Learned estimates of DFT results for known or invented materials (not simulated directly):

NaIn3S5 [Pbam] by ML-r2SCAN -> electron band mass 0.230 mₑ
KF (100)/SnO2 (110) heterointerface, lattice match 4 by ML-r²SCAN+rVV10 with HSE06 band edges -> valence-band offset (KF minus SnO2) -1.23 eV
NaTlO2 (10-14)/InP (110) heterointerface by ML-r²SCAN+rVV10 with HSE06 band edges -> valence-band offset (NaTlO2 minus InP) -1.64 eV
P63/mmc Ti(0001) on P212121 BeO2H2(101), fit 2 by ML-r²SCAN+rVV10 with HSE06 band edges (remark: this method failed a lab check) -> Schottky barrier height for electrons 2.11 eV